Surrogate-model predictions

c-In2O3, V_In vacancy next to a missing In atom; ML-HSE06; neutral binding energy 1.31 eV
monoclinic ZrO2, 1NN complex of a single Zn atom replacing Zr with one Ca atom in place of a host Zr atom; ML-predicted HSE06; pair binding energy (Ca_Zr(0) + Zn_Zr(-1) → Ca_Zr–Zn_Zr(-1)) 1.2 eV
4H-SiC (P63mc), empty C lattice site paired with the F interstitial at nearest-neighbour distance; surrogate HSE06; stabilization energy of the pair in v_C(+1) + F_i(-1) → v_C–F_i(0) 2.56 eV
θ-Al2O3, Cu_i defect with interstitial N as its nearest neighbour; ML-HSE06 (remark: shallow levels aren't counted); ε(+1/0) measured down from the conduction band edge 3.62 eV
diamond-cubic Ge, As on Ge's site next to interstitial K; ML-HSE06; binding energy (positive if they attract) (As_Ge(+1) + K_i(+1) → As_Ge–K_i(+2)) -0.27 eV
HfO2 (Pca21), Lu substituting for Hf adjacent to the C interstitial; surrogate HSE06; neutral-state association energy 3.07 eV
bulk 2H-WS2, complex of O at a S site and Sn substituting for W; ML-HSE06; binding energy (positive if they attract) (between neutral defects) 0.25 eV
zinc-blende ZnTe, Cu_i-Mn_i pair; ML-HSE06 (remark: shallow levels aren't counted); (0/-1) level measured from the valence band maximum 2.05 eV
wurtzite GaN, 1NN complex of Sn at a site normally held by Ga with Se substituting for N; estimated HSE06 (remark: shallow levels aren't counted); location of ε(+2/+1) above the valence band edge 3.14 eV
Hf0.5Zr0.5O2 in hafnia's polar orthorhombic form, with Hf and Zr in alternate (001) planes, beryllium atom occupying a zirconium site paired with a fluorine atom occupying an oxygen site; ML-predicted HSE06; binding energy for Be_Zr(+1) + F_O(+1) → Be_Zr–F_O(+2) 0.53 eV
α-quartz SiO2, Sr substituting for Si next to a vacant O site; surrogate HSE06 (remark: shallow levels aren't counted); transition level below conduction band (0/-1) 3.03 eV
C (Fd-3m), substitutional Be on the C site next to the Ag_C substitutional defect; ML-estimated HSE06 (remark: shallow levels aren't counted); transition level for -2/-3 relative to the VBM 4.87 eV
wurtzite AlN (P63mc), nearest-neighbor pair of a magnesium atom occupying an aluminum site and arsenic in place of one nitrogen atom; estimated HSE06; Fermi-level-dependent binding energy at the valence band's top 2.75 eV
diamond cubic Si (Fd-3m), one Cr atom in an interstitial position with interstitial Be as its nearest neighbour; ML-estimated HSE06; energy gain upon Be_i(0) + Cr_i(+1) → Be_i–Cr_i(+1) 0.85 eV
β-Ga2O3, Ge_i in the 0 charge state; ML-predicted HSE06; long-range migration barrier 0.51 eV
cubic BN, B-site Cd with an adjacent B vacancy, q = -4; ML-r2SCAN; energy barrier for diffusion (excluding formation) 3.26 eV
2H-MoS2 (P63/mmc), Mo occupying one S site adjacent to the La-on-Mo substitution; ML-predicted HSE06; binding energy (positive if they attract) (La_Mo(+1) + Mo_S(+1) → La_Mo–Mo_S(+2)) 0.74 eV
bulk 2H-WSe2, nearest-neighbor pair of a S_Se substitution and Fe replacing a W atom; surrogate HSE06; binding energy of the -2 complex 0.03 eV
rutile TiO2 (P42/mnm), complex of the Mo-on-Ti substitution and La at a site normally held by Ti at nearest-neighbour separation; surrogate HSE06; defect-pair binding energy for La_Ti(-1) + Mo_Ti(+2) → La_Ti–Mo_Ti(+1) 0.16 eV